# Output of a DFT surrogate for real and hypothetical materials (not first-principles results)

Crystal & Symmetry & Theory & Room-temperature resistivity [μΩ-cm] \\
\hline
BeHfTe & R-3m & ML-PBEsol + SOC & 55 \\